{"compound": "Hf2Ni2Pt4Rh", "space_group": "P4/mmm, #123", "method": "ML-r²SCAN", "Pugh ratio (K/G)": 2.13}
{"compound": "CsNaTe5", "space_group": "Cm, #8", "method": "ML-r2SCAN+rVV10", "cohesive energy Ec including the spin-orbit interaction [eV per atom]": 2.43}